Machine-learning estimates, not calculations

surrogate r2SCAN+rVV10 run on Fd-3m YIr2(111) on Pnma InSbS3(001) (remark: this method failed a lab check: work of separation) finished: interfacial work of separation = 2.46 J m⁻²
surrogate r2SCAN+rVV10 run on β-Ta2N(10-10) on tetragonal hafnium oxide (100) (remark: this method failed a lab check: work of separation) finished: interfacial work of separation = 2.37 J m⁻²
surrogate r2SCAN+rVV10 run on hexagonal tungsten carbide (10-10) on monoclinic cobalt monogermanide (100) finished: interfacial work of separation = 3.61 J m⁻²
surrogate r2SCAN+rVV10 run on pentatungsten trisilicide (101) covered by platinum(001) (remark: this method has passed no lab check, and failed one on pairs that react) finished: interfacial work of separation = 4.86 J m⁻²
surrogate r2SCAN+rVV10 run on rhombohedral barium hexafluorostannate (01-12) on tetragonal cadmium tin arsenide (110) finished: interfacial work of separation = 0.43 J m⁻²
surrogate r2SCAN+rVV10 run on tetragonal iron palladium (001) on tetragonal Cr5B3(001) finished: interfacial work of separation = 6.09 J m⁻²
surrogate r2SCAN+rVV10 run on Pbcn FeAl3Si2(100) on Fm-3m ThGe(100) finished: interfacial work of separation = 1.79 J m⁻²
surrogate r2SCAN+rVV10 run on Pm-3m YbIn(111) on Pnma LaGaO3(110) (remark: this method failed a lab check: work of separation) finished: interfacial work of separation = 1.69 J m⁻²
surrogate r2SCAN+rVV10 run on rhombohedral lanthanum aluminate (10-14) on rhombohedral BiAlO3(11-20) finished: interfacial work of separation = 3.51 J m⁻²
surrogate r2SCAN+rVV10 run on orthorhombic Ag3Sn(021) on cubic Co2MnSi(211) finished: interfacial work of separation = 2.54 J m⁻²
surrogate r2SCAN+rVV10 run on beryllium aluminate (101) covered by cobalt(0001) (remark: this method failed a lab check: a work of adhesion's change between two substrates) finished: interfacial work of separation = 1.38 J m⁻²
surrogate r2SCAN+rVV10 run on cubic ZrRh3(110) on cubic gallium arsenide (100) (remark: this method failed a lab check: work of separation) finished: interfacial work of separation = 3.34 J m⁻²
surrogate r2SCAN+rVV10 run on P42/mnm CrO2(101) on R-3m KErTe2(0001) (remark: this method failed a lab check: work of separation) finished: interfacial work of separation = 0.62 J m⁻²
surrogate r2SCAN+rVV10 run on N-terminated Ti3AlN(111) covered by gold(111) (remark: this method has passed no lab check, and failed one on pairs that react) finished: interfacial work of separation = 2.23 J m⁻²
surrogate r2SCAN+rVV10 run on molybdenum mononitride (10−11) covered by thallium(0001) (remark: this method has passed no lab check, and failed one on pairs that react) finished: interfacial work of separation = 1.58 J m⁻²
surrogate r2SCAN+rVV10 run on I4/mcm Cr5B3(101) on Fm-3m Co2MnGa(110) finished: interfacial work of separation = 4.88 J m⁻²
surrogate r2SCAN+rVV10 run on ε-Cu15Si4(110) on orthorhombic ScAlN2(110) [wurtzite (10-10)] (remark: this method failed a lab check: work of separation) finished: interfacial work of separation = 2.39 J m⁻²
surrogate r2SCAN+rVV10 run on rhombohedral nickel carbide (11-23) on tetragonal zinc fluoride (100) (remark: this method failed a lab check: work of separation) finished: interfacial work of separation = 0.82 J m⁻²
surrogate r2SCAN+rVV10 run on hexagonal magnesium(10-10) on α-Ti3AlC2(0001) finished: interfacial work of separation = 2.82 J m⁻²
surrogate r2SCAN+rVV10 run on orthorhombic zirconium digermanide (010) on perovskite potassium tantalate (110) (remark: this method failed a lab check: work of separation) finished: interfacial work of separation = 1.7 J m⁻²
surrogate r2SCAN+rVV10 run on cubic LaMg(100) on tetragonal Ta2Ni(211) finished: interfacial work of separation = 2.68 J m⁻²
surrogate r2SCAN+rVV10 run on fcc palladium(100) on cubic zinc gallate (100) (remark: this method failed a lab check: work of separation) finished: interfacial work of separation = 1.56 J m⁻²
surrogate r2SCAN+rVV10 run on Pm-3m NbIr3(110) on Fd-3m Ge(100) (remark: this method failed a lab check: work of separation) finished: interfacial work of separation = 3.63 J m⁻²
surrogate r2SCAN+rVV10 run on WC-type zirconium monotelluride (11-20) on rhombohedral PdCoO2(0001) finished: interfacial work of separation = 3.75 J m⁻²